Learned estimates of DFT results for known or invented materials (not first-principles results).

Calculations on the junction between InₓGa₁₋ₓAs (x = 0.125) and AlAs₁₋ₓSbₓ (x = 0.625) on InP(110) with ML-HSE06 + SOC (remark: this method failed a lab check) yield a valence band offset Ev(first layer) − Ev(second layer) of -0.04 eV.
Calculations on the cubic Al(100)/tetragonal Ba₃TiS₅(001) interface with ML-r2SCAN+rVV10 with HSE06 band edges (remark: this method failed a lab check) yield an electron injection barrier of 0.54 eV.
Calculations on a (100)-oriented surface of Ba₃AlHO₄ (No. 140) (from the bulk band edges) with ML-r2SCAN yield an ionization potential of 2.89 eV.
Calculations on a-Si₀.₅₄Ta₀.₄₆O₂.₂₃ with ML-HSE06 (remark: a learned potential made the glass) yield an estimated gap with tail states of 5.12 eV.